Machine-learning estimates, not calculations

face-centered cubic Pb(110) on top of rhombohedral BaNiF<sub>6</sub>(10-10) by ML-r2SCAN+rVV10 (remark: this method failed a lab check: work of separation) => ideal work of separation 1.61 J m-2
hexagonal LaZn<sub>5</sub>(0001) on top of hexagonal MoC(10-10) by ML-r2SCAN+rVV10 => ideal work of separation 3.31 J m-2
rhombohedral Pt<sub>2</sub>Te<sub>3</sub>(0001) on top of cubic HfRu(111) by ML-r2SCAN+rVV10 => ideal work of separation 2.24 J m-2
tetragonal Zr<sub>3</sub>Si(100) on top of tetragonal WO<sub>3</sub>(001) by ML-r2SCAN+rVV10 (remark: this method failed a lab check: work of separation) => ideal work of separation 3.95 J m-2
orthorhombic ScGe<sub>2</sub>(010) on top of orthorhombic LaFeO<sub>3</sub>(100) by ML-r2SCAN+rVV10 (remark: this method failed a lab check: work of separation) => ideal work of separation 1.88 J m-2
trigonal Sb<sub>2</sub>Te(0001) on top of trigonal Ti<sub>3</sub>O(0001) by ML-r2SCAN+rVV10 => ideal work of separation 2.3 J m-2
monoclinic MoTe<sub>2</sub>(001) on top of bcc Cr(100) by ML-r2SCAN+rVV10 => ideal work of separation 1.35 J m-2
Pm-3m SrHg(110) on P-6m2 NbN(10-12) by ML-r2SCAN+rVV10 => ideal work of separation 2.74 J m-2
tetragonal Pt<sub>3</sub>Ge(211) on top of face-centered cubic Pd(111) by ML-r2SCAN+rVV10 => ideal work of separation 3.47 J m-2
monoclinic Sr<sub>2</sub>B<sub>2</sub>O<sub>5</sub>(101) on top of rhombohedral MgPdF<sub>6</sub>(01-12) by ML-r2SCAN+rVV10 => ideal work of separation 0.93 J m-2
Fm-3m CoSi2(110) on Pnma YFeO3(100) by ML-r2SCAN+rVV10 (remark: this method failed a lab check: work of separation) => ideal work of separation 2.21 J m-2
monoclinic ZrS<sub>3</sub>(001) on top of ferroelectric orthorhombic HfO<sub>2</sub>(110) by ML-r2SCAN+rVV10 => ideal work of separation 0.69 J m-2